crystal	method	remark	conduction band offset of the second layer with respect to the first layer [eV]
InAs/In0.375Al0.625P0.25Sb0.75 heterojunction, coherently strained to (001)-oriented Al0.5Ga0.5As0.25Sb0.75	ML-HSE06 + SOC	this method failed a lab check	1.28
AlAs0.5625P0.4375/Al0.75Ga0.25As0.9375P0.0625 heterojunction, coherently strained to (001)-oriented GaP	ML-HSE06 + SOC	this method failed a lab check	0.17